Li-doped Al at 450 K | ML-r²SCAN | grain-boundary segregation free energy ΔG_seg: -0.23 eV
Zr in Al at 850 K | ML-r²SCAN | grain-boundary segregation free energy ΔG_seg: -0.42 eV
Cd impurity in HCP Co at T = 600 K | ML-r²SCAN | grain-boundary segregation free energy ΔG_seg: -0.59 eV
Tl-doped Ag at 600 K | ML-r²SCAN | grain-boundary segregation free energy ΔG_seg: -0.24 eV
H-doped Ti at 600 K | ML-r²SCAN | grain-boundary segregation free energy ΔG_seg: 0.01 eV
N-doped Cu at 700 K | ML-r²SCAN | grain-boundary segregation free energy ΔG_seg: -0.59 eV
In-doped Ag at 450 K | ML-r²SCAN | grain-boundary segregation free energy ΔG_seg: -0.14 eV
Os in Mo at 600 K | ML-r²SCAN | grain-boundary segregation free energy ΔG_seg: -0.90 eV
Ti impurity in HCP Co at T = 500 K | ML-r²SCAN | grain-boundary segregation free energy ΔG_seg: -0.32 eV
Re in W at 450 K | ML-r²SCAN | grain-boundary segregation free energy ΔG_seg: -0.61 eV
S-doped Cu at 750 K | ML-r²SCAN | grain-boundary segregation free energy ΔG_seg: -0.95 eV
O-doped Cu at 650 K | ML-r²SCAN | grain-boundary segregation free energy ΔG_seg: -0.83 eV
Be-doped Ta at 600 K | ML-r²SCAN | grain-boundary segregation free energy ΔG_seg: -1.79 eV
B-doped Al at 550 K | ML-r²SCAN | grain-boundary segregation free energy ΔG_seg: -0.82 eV
Zr in Rh at 650 K | ML-r²SCAN | grain-boundary segregation free energy ΔG_seg: -0.55 eV
I impurity in HCP Co at T = 650 K | ML-r²SCAN | grain-boundary segregation free energy ΔG_seg: -1.15 eV